Surrogate-model predictions

{"formula": "Ga(010)/Co-ended CoSi(111) interface", "xc": "ML-r2SCAN+rVV10", "remark": "this method has passed no lab check, and failed one on pairs that react", "work of separation (WoS) [J m⁻²]": 2.48}
{"formula": "tetragonal Sn(110) grown on monoclinic Al2O3(100)", "xc": "ML-r2SCAN+rVV10", "remark": "this method failed a lab check: work of separation", "work of interfacial separation [J m⁻²]": 0.32}